Estimated by a model fitted to DFT

Compound	Space group	System	Method	Neutral complex dissociation energy [eV]
4H-SiC	P63mc	complex of O on the Si site and a Re_C substitution	ML-estimated HSE06	3.7